ML-PBE0 predicts that calcium peroxide (I4/mmm, #139) has a high-frequency dielectric constant ε_∞ of 2.95. ML-HSE gives KSr2Mg4AsP4 (P-1, #2) a high-frequency dielectric constant ε_∞ of 6.83. ML-r²SCAN gives Sr5Pu3Np2P4S9O16 (P-1) a high-frequency dielectric constant ε_∞ of 4.65. ML-r²SCAN gives NiGe4S4 (P1) a high-frequency dielectric constant ε_∞ of 16.5. ML-HSE gives SbB3O6 (C2, #5) a high-frequency dielectric constant ε_∞ of 3.17. ML-r²SCAN gives lithium magnesium germanate (I-42m, #121) a high-frequency dielectric constant ε_∞ of 2.88. ML-HSE gives SrGeB2S6 (P1, #1) a high-frequency dielectric constant ε_∞ of 5.48. ML-r2SCANh gives Sr6Lu2Ga4O15 (C2/c, #15) a high-frequency dielectric constant ε_∞ of 3.32. ML-r2SCAN+U and HSE06 predicts that FeRh15O24 (Pc, #7) has a high-frequency dielectric constant ε_∞ of 8.4. ML-HSE predicts that AlVS2O2 (I4_1/a, #88) has a high-frequency dielectric constant ε_∞ of 5.39. ML-HSE gives CaZn4S5 (P3m1, #156) a high-frequency dielectric constant ε_∞ of 4.88. ML-r²SCAN gives KNbO2Cl2 (Amm2) an ion-clamped dielectric constant (r²SCAN) of 3.44.